Machine-learning estimates, not calculations

Within estimated r2SCAN+rVV10, the LaInO₃ (010)–Ni (001) interface (remark: this method failed a lab check: a work of adhesion's change between two substrates) is found to have a work of interfacial separation per unit area of 2.5 J/m^2.

Within estimated r2SCAN+rVV10, IrGe (011) (Pnma) grown on Pt (111) (Fm3̄m) is found to have an interface separation energy of 3.2 J/m^2.

ThSe₂ (101) (Pnma) grown on SrBi₂O₄ (100) (C2/m) was studied in estimated r2SCAN+rVV10, where its interface separation energy equals 0.2 J/m^2.

the Mo-terminated MoB₂ (0001)–TiAl (101) interface was studied in estimated r2SCAN+rVV10 (remark: this method has passed no lab check, and failed one on pairs that react), where its work of interfacial separation per unit area equals 4.3 J/m^2.

Within estimated r2SCAN+rVV10, Pnma NiSi(111) on Pnma YCuS2(100) (remark: this method failed a lab check: work of separation) is found to have an interface separation energy of 1.3 J/m^2.

Within estimated r2SCAN+rVV10, PrB₆ (111) (Pm3̄m) grown on Sb₂Te₃ (0001) (R3̄m) (remark: this method failed a lab check: work of separation) is found to have an interface separation energy of 0.4 J/m^2.

LiI (111) (Fm3̄m) grown on BaTiF₆ (112̄0) (R3̄m) was studied in estimated r2SCAN+rVV10, where its interface separation energy equals 0.4 J/m^2.

Within estimated r2SCAN+rVV10, I4/m Zr5Te4(110) on Fd-3m ZrMo2(100) is found to have an interface separation energy of 2.2 J/m^2.